Learned estimates of DFT results for materials that may not exist (not calculations)

ML-r2SCAN+rVV10 predicts that ordered Ba₀.₈₇₅Sr₀.₁₂₅Mg₂As₂ (space group C2/c) (remark: without LO-TO splitting) has a maximum zone-center phonon frequency (no LO-TO splitting) of 322 cm⁻¹.
ML-DFT (r2SCAN) predicts that CrAg₃F₆ (space group R3̄c) (remark: without LO-TO splitting) has a maximum zone-center phonon frequency (no LO-TO splitting) of 537 cm⁻¹.